32.1Bi$_2$O$_3$–57.1BaO–10.7Ga$_2$O$_3$ glass (mol%) by ML-r2SCAN+rVV10 (remark: a learned potential made the glass) => mean coordination of the cations 5.0
43.7SnO$_2$–34.5ZnO–14.9In$_2$O$_3$–6.9HfO$_2$ glass (mol%) by ML-r2SCAN+rVV10 (remark: a learned potential made the glass) => mean coordination of the cations 5.4
90.1TeO$_2$–9.9Al$_2$O$_3$ glass (mol%) by ML-r2SCAN+rVV10 (remark: a learned potential made the glass) => mean coordination of the cations 4.1
72ZrO$_2$–23SiO$_2$–5HfO$_2$ glass (mol%) by ML-r2SCAN+rVV10 (remark: a learned potential made the glass) => mean coordination of the cations 5.9
46Al$_2$O$_3$–39.4SiO$_2$–14.6MgO glass (mol%) by ML-r2SCAN+rVV10 (remark: a learned potential made the glass) => mean coordination of the cations 4.4
59.1SnO$_2$–25.8Ga$_2$O$_3$–15.1SiO$_2$ glass (mol%) by ML-r2SCAN+rVV10 (remark: a learned potential made the glass) => mean coordination of the cations 5.2
amorphous In87Ge5Ga5As3 oxide by ML-r2SCAN+rVV10 (remark: a learned potential made the glass) => mean coordination of the cations 5.5
Te$_{0.64}$Sr$_{0.19}$Al$_{0.17}$O$_{1.089}$N$_{0.424}$ glass by ML-r2SCAN+rVV10 (remark: a learned potential made the glass) => mean coordination of the cations 4.6
79ZrO$_2$–21WO$_3$ glass (mol%) by ML-r2SCAN+rVV10 (remark: a learned potential made the glass) => mean coordination of the cations 6.2
amorphous Ta69Ti16Si15 oxide by ML-r2SCAN+rVV10 (remark: a learned potential made the glass) => mean coordination of the cations 5.3
Si$_{0.58}$B$_{0.27}$La$_{0.15}$O$_{0.768}$N$_{0.681}$ glass by ML-r2SCAN+rVV10 (remark: a learned potential made the glass) => mean coordination of the cations 4.1
aluminum barium oxynitride glass (Ba/(Al+Ba) = 0.33, N/(N+O) = 0.52) by ML-r2SCAN+rVV10 (remark: a learned potential made the glass) => mean coordination of the cations 4.9